{"compound": "amorphous Si0.44Ti0.4B0.12Ge0.04Ox", "method": "ML-r2SCAN+rVV10", "remark": "a learned potential made the glass", "formation energy [eV/atom]": -2.97}
{"compound": "amorphous Se0.42Ge0.26As0.17Zr0.15", "method": "ML-r2SCAN+rVV10", "remark": "a learned potential made the glass", "formation energy [eV/atom]": -0.40}
{"compound": "amorphous LuYOx (Lu:Y = 72:28)", "method": "ML-r2SCAN+rVV10", "remark": "a learned potential made the glass", "formation energy [eV/atom]": -3.73}
{"compound": "amorphous cobalt-nickel-boron (50 at.% Co, 25 at.% Ni and 25 at.% B)", "method": "ML-r²SCAN", "remark": "a learned potential made the glass", "formation energy [eV/atom]": -0.01}
{"compound": "amorphous In0.75Sn0.13W0.12Ox", "method": "ML-r2SCAN+rVV10", "remark": "a learned potential made the glass", "formation energy [eV/atom]": -1.86}
{"compound": "amorphous Hf0.41Ti0.35Al0.24Ox", "method": "ML-r2SCAN+rVV10", "remark": "a learned potential made the glass", "formation energy [eV/atom]": -3.47}
{"compound": "amorphous Sc0.59Zr0.41Ox", "method": "ML-r2SCAN+rVV10", "remark": "a learned potential made the glass", "formation energy [eV/atom]": -3.73}
{"compound": "amorphous lutetium boron oxynitride (Lu0.94B0.06O1.286N0.143)", "method": "ML-r2SCAN+rVV10", "remark": "a learned potential made the glass", "formation energy [eV/atom]": -3.43}
{"compound": "amorphous Te0.49As0.28Si0.23", "method": "ML-r2SCAN+rVV10", "remark": "a learned potential made the glass", "formation energy [eV/atom]": 0.06}
{"compound": "amorphous Si91Ca9 oxynitride with 63% N", "method": "ML-r2SCAN+rVV10", "remark": "a learned potential made the glass", "formation energy [eV/atom]": -1.74}
{"compound": "amorphous Al60Hf32Si8 oxynitride with 50% N", "method": "ML-r2SCAN+rVV10", "remark": "a learned potential made the glass", "formation energy [eV/atom]": -2.35}
{"compound": "amorphous TiHfSiOx (Ti:Hf:Si = 63:21:16)", "method": "ML-r2SCAN+rVV10", "remark": "a learned potential made the glass", "formation energy [eV/atom]": -3.33}
{"compound": "amorphous C0.68Ni0.32", "method": "ML-r²SCAN", "remark": "a learned potential made the glass", "formation energy [eV/atom]": 0.44}
{"compound": "amorphous Ge38Sb30Se32", "method": "ML-r2SCAN+rVV10", "remark": "a learned potential made the glass", "formation energy [eV/atom]": 0.00}
{"compound": "amorphous Sn0.5Al0.37Ga0.13Ox", "method": "ML-r2SCAN+rVV10", "remark": "a learned potential made the glass", "formation energy [eV/atom]": -2.25}
{"compound": "amorphous Sn38Ge26In21Zn15 oxide", "method": "ML-r2SCAN+rVV10", "remark": "a learned potential made the glass", "formation energy [eV/atom]": -1.73}
{"compound": "amorphous Ge49Ga11Te40", "method": "ML-r2SCAN+rVV10", "remark": "a learned potential made the glass", "formation energy [eV/atom]": 0.02}
{"compound": "amorphous Si0.51Nb0.39P0.1Ox", "method": "ML-r2SCAN+rVV10", "remark": "a learned potential made the glass", "formation energy [eV/atom]": -2.82}
{"compound": "amorphous Ta45Bi31Ti16Ba8 oxide", "method": "ML-r2SCAN+rVV10", "remark": "a learned potential made the glass", "formation energy [eV/atom]": -2.69}
{"compound": "amorphous Sr0.36Si0.3Hf0.2Ta0.14Ox", "method": "ML-r2SCAN+rVV10", "remark": "a learned potential made the glass", "formation energy [eV/atom]": -3.31}
{"compound": "amorphous Mg0.47Nb0.28Si0.15Ti0.1Ox", "method": "ML-r2SCAN+rVV10", "remark": "a learned potential made the glass", "formation energy [eV/atom]": -2.99}
{"compound": "amorphous Ni77Al23", "method": "ML-r²SCAN", "remark": "a learned potential made the glass", "formation energy [eV/atom]": -0.22}
{"compound": "amorphous Si95Al5 oxynitride with 64% N", "method": "ML-r2SCAN+rVV10", "remark": "a learned potential made the glass", "formation energy [eV/atom]": -1.66}
{"compound": "amorphous Zn0.6Sc0.4Ox", "method": "ML-r2SCAN+rVV10", "remark": "a learned potential made the glass", "formation energy [eV/atom]": -2.54}
{"compound": "amorphous Ta0.4Zr0.35Si0.25Ox", "method": "ML-r2SCAN+rVV10", "remark": "a learned potential made the glass", "formation energy [eV/atom]": -3.20}
{"compound": "amorphous Si79La21 oxynitride with 69% N", "method": "ML-r2SCAN+rVV10", "remark": "a learned potential made the glass", "formation energy [eV/atom]": -1.81}
{"compound": "amorphous Se0.72Te0.22Ge0.06", "method": "ML-r2SCAN+rVV10", "remark": "a learned potential made the glass", "formation energy [eV/atom]": 0.05}
{"compound": "amorphous Mo64Ni31Zr5 oxide", "method": "ML-r2SCAN+rVV10", "remark": "a learned potential made the glass", "formation energy [eV/atom]": -2.23}
{"compound": "amorphous Ni0.48N0.29Hf0.23", "method": "ML-r²SCAN", "remark": "a learned potential made the glass", "formation energy [eV/atom]": -0.62}
{"compound": "amorphous aluminum zirconium silicon oxynitride (Al0.53Zr0.32Si0.15O1.219N0.344)", "method": "ML-r2SCAN+rVV10", "remark": "a learned potential made the glass", "formation energy [eV/atom]": -2.86}
{"compound": "amorphous AlGaOx (Al:Ga = 82:18)", "method": "ML-r2SCAN+rVV10", "remark": "a learned potential made the glass", "formation energy [eV/atom]": -2.99}
{"compound": "amorphous Ge51Sr23Ti19Si7 oxide", "method": "ML-r2SCAN+rVV10", "remark": "a learned potential made the glass", "formation energy [eV/atom]": -2.48}